Machine-learning estimates, not calculations

Si-I, pair made of substitutional Pd and Be in an interstitial position | surrogate DFT-HSE06 | association energy (> 0 is attractive) for (Pd_Si-Beᵢ) (q = -1) from Pd_Si (q = -1) + Beᵢ (q = 0) 1.1 eV
theta-Al2O3 in C2/m, C on O's site next to a vacancy of Al | ML-estimated DFT-HSE06 | association energy (> 0 is attractive) for neutral defects 6.97 eV
cubic GaAs, pair made of P replacing Ga and Te replacing As | estimated DFT-HSE06 | association energy (> 0 is attractive) for (P_Ga-Te_As) (q = +1) from P_Ga (q = 0) + Te_As (q = +1) 0.62 eV
alpha-GaN, pair made of B replacing Ga and Mn in an interstitial position | estimated DFT-HSE06 | association energy (> 0 is attractive) for neutral defects 1.07 eV
4H-SiC, pair made of Bi replacing C and Sc replacing C | ML-estimated DFT-HSE06 | association energy (> 0 is attractive) for (Bi_C-Sc_C) (q = +3) from Bi_C (q = +1) + Sc_C (q = +2) 0.22 eV
C in Fd3̄m, pair made of substitutional F and substitutional Si | ML-predicted DFT-HSE06 | association energy (> 0 is attractive) for neutral defects 2.47 eV
m-ZrO₂, pair made of Be replacing Zr and K in an interstitial position | surrogate DFT-HSE06 | association energy (> 0 is attractive) for (Be_Zr-Kᵢ) (q = +2) from Be_Zr (q = +1) + Kᵢ (q = +1) 0.96 eV
HfO2 in Pca21, B on Hf's site next to N on O's site | ML-DFT-HSE06 | association energy (> 0 is attractive) for (B_Hf-N_O) (q = +3) from B_Hf (q = 0) + N_O (q = +3) 3.86 eV
diamond-cubic Ge in Fd-3m, P on Ge's site next to interstitial N | estimated DFT-HSE06 | association energy (> 0 is attractive) for (P_Ge-Nᵢ) (q = 0) from P_Ge (q = +1) + Nᵢ (q = -1) 0.91 eV
beta-Ga₂O₃ in C2/m, pair made of Mo replacing Ga and Te replacing O | ML-DFT-HSE06 | association energy (> 0 is attractive) for (Mo_Ga-Te_O) (q = +2) from Mo_Ga (q = +2) + Te_O (q = 0) 0.22 eV
HfZrO₄ in Pc, pair made of Mn replacing Zr and Ti replacing Zr, ordered alloy | surrogate DFT-HSE06 | association energy (> 0 is attractive) for Fermi level at the host's own trapped hole's level -0.07 eV
zinc-blende SiGe, pair made of Ag replacing Ge and O in an interstitial position, ordered alloy | ML-DFT-HSE06 | association energy (> 0 is attractive) for neutral defects 0.53 eV
MgO in Fm3̄m, pair made of Ca replacing Mg and Be in an interstitial position | ML-estimated DFT-HSE06 | association energy (> 0 is attractive) for neutral defects 0.29 eV
h-BN in P63/mmc, Ge on B's site next to Se on N's site | surrogate DFT-HSE06 | association energy (> 0 is attractive) for (Ge_B-Se_N) (q = 0) from Ge_B (q = -1) + Se_N (q = +1) 2.18 eV
CuAu-I ordered InGaAs₂ in P4̄m2, pair made of Ta replacing In and Zr replacing Ga, ordered alloy | ML-DFT-HSE06 | association energy (> 0 is attractive) for E_F at the VBM -0.49 eV
bixbyite Sc₂O₃, pair made of Mg replacing Sc and a vacant Sc site | ML-estimated DFT-HSE06 | association energy (> 0 is attractive) for neutral defects 1.06 eV
wurtzite AlN in P6₃mc, pair made of Ga replacing Al and O in an interstitial position | ML-estimated DFT-HSE06 | association energy (> 0 is attractive) for E_F at the CBM 0.05 eV
InGaZnO₄ in P2/m, pair made of Mg replacing Ga and Sc replacing In, ordered alloy | surrogate DFT-HSE06 | association energy (> 0 is attractive) for (Mg_Ga-Sc_In) (q = +1) from Mg_Ga (q = +1) + Sc_In (q = 0) 0.15 eV
cubic Y2O3 in Ia-3, C on O's site next to a vacancy of Y | ML-DFT-HSE06 | association energy (> 0 is attractive) for (C_O-Va_Y) (q = -1) from C_O (q = +2) + Va_Y (q = -3) 3.78 eV
alpha-quartz SiO2 in P3221, As on Si's site next to interstitial Li | surrogate DFT-HSE06 | association energy (> 0 is attractive) for (As_Si-Liᵢ) (q = -2) from As_Si (q = -1) + Liᵢ (q = -1) 0.74 eV
Cu₂O in Pn3̄m, pair made of a vacant O site and Mn in an interstitial position | ML-predicted DFT-HSE06 | association energy (> 0 is attractive) for neutral defects 0.55 eV
beta-Si₃N₄, pair made of Nb replacing Si and Sn replacing Si | estimated DFT-HSE06 | association energy (> 0 is attractive) for (Nb_Si-Sn_Si) (q = -1) from Nb_Si (q = -1) + Sn_Si (q = 0) 0.74 eV
zircon-type HfSiO₄, pair made of Be replacing Hf and Zn replacing Si | ML-estimated DFT-HSE06 | association energy (> 0 is attractive) for (Be_Hf-Zn_Si) (q = +1) from Be_Hf (q = +1) + Zn_Si (q = 0) 1.51 eV
ZB InP, pair made of Al replacing In and Ga replacing P | surrogate DFT-HSE06 | association energy (> 0 is attractive) for (Al_In-Ga_P) (q = 0) from Al_In (q = 0) + Ga_P (q = 0) 0.22 eV
3C-GaP, pair made of Al replacing Ga and Al replacing Ga | estimated DFT-HSE06 | association energy (> 0 is attractive) for (Al_Ga-Al_Ga) (q = 0) from Al_Ga (q = 0) + Al_Ga (q = 0) -0.01 eV
zinc-blende CdTe in F4̄3m, pair made of Mg replacing Cd and Si replacing Cd | ML-predicted DFT-HSE06 | association energy (> 0 is attractive) for (Mg_Cd-Si_Cd) (q = 0) from Mg_Cd (q = 0) + Si_Cd (q = 0) 0.15 eV
rutile TiO₂, pair made of Te replacing O and Ni in an interstitial position | surrogate DFT-HSE06 | association energy (> 0 is attractive) for (Te_O-Niᵢ) (q = +4) from Te_O (q = +2) + Niᵢ (q = +2) 0.16 eV
alpha-quartz GeO₂, pair made of B replacing Ge and Co in an interstitial position | ML-estimated DFT-HSE06 | association energy (> 0 is attractive) for (B_Ge-Coᵢ) (q = 0) from B_Ge (q = -1) + Coᵢ (q = +1) 1.43 eV
Si2N2O in Cmc21, B on Si's site next to Ba on Si's site | estimated DFT-HSE06 | association energy (> 0 is attractive) for (B_Si-Ba_Si) (q = -1) from B_Si (q = -1) + Ba_Si (q = 0) 1.34 eV
tungstenite (WS₂) in P6₃/mmc, pair made of Sb replacing W and Cu in an interstitial position | ML-estimated DFT-HSE06 | association energy (> 0 is attractive) for neutral defects 1.82 eV